Machine-learning estimates, not calculations

ML-estimated HSE run on GaAs, pair made of a Li interstitial and O at the As position finished: Eb (p-type limit, EF = Ev, positive = bound) = -0.14 eV